- La₂ZrO₅ [C2/m]: ML-r²SCAN predicted band gap 3.97 eV
- Na₂HgS₂ [Pbca]: ML-r²SCAN predicted band gap 2.65 eV